tetragonal Mg$_{2}$Pt$_{3}$ (P4/mmm) by ML-r2SCAN meta-GGA -> average interband contribution to Im(ε) in the 800–2500 nm range 35.0
orthorhombic Y$_{4}$IrGaO (Cmcm) by ML-r2SCAN meta-GGA -> average interband contribution to Im(ε) in the 800–2500 nm range 26.4
In32Cu9Ni8Pt3 (Cmmm) by ML-r2SCAN meta-GGA -> average interband contribution to Im(ε) in the 800–2500 nm range 42.9
orthorhombic Sr$_{3}$Mg$_{3}$Ge$_{8}$ (Immm) by ML-r2SCAN meta-GGA -> average interband contribution to Im(ε) in the 800–2500 nm range 24.6
MgPd3Pt2 (P21/m) by ML-r2SCAN meta-GGA -> average interband contribution to Im(ε) in the 800–2500 nm range 57.7
triclinic CaOs$_{2}$Si$_{2}$ (P1) by ML-r2SCAN meta-GGA -> average interband contribution to Im(ε) in the 800–2500 nm range 26.2
orthorhombic HS4SnTe (Imma) by ML-r2SCAN meta-GGA -> average interband contribution to Im(ε) in the 800–2500 nm range 2.2
orthorhombic La$_{2}$Pt$_{3}$Sn (Fmmm) by ML-r2SCAN meta-GGA -> average interband contribution to Im(ε) in the 800–2500 nm range 40.5
Ag9Ga2Sn (P4/mmm) by ML-r2SCAN meta-GGA -> average interband contribution to Im(ε) in the 800–2500 nm range 35.2
tetragonal Ti$_{2}$MoNiRh$_{2}$Al$_{2}$ (P$\bar{4}$m2) by ML-r2SCAN meta-GGA -> average interband contribution to Im(ε) in the 800–2500 nm range 32.4
tetragonal PdAuAl$_{4}$ (P4/mmm) by ML-r2SCAN meta-GGA -> average interband contribution to Im(ε) in the 800–2500 nm range 16.2
FePt3Al4 (P-62c) by ML-r2SCAN meta-GGA -> average interband contribution to Im(ε) in the 800–2500 nm range 38.0